{"compound": "ML ZrSe₂ in contact with In (101)", "method": "ML-r²SCAN+rVV10 with HSE06 band edges", "remark": "this method failed a lab check", "electron barrier [eV]": 0.21}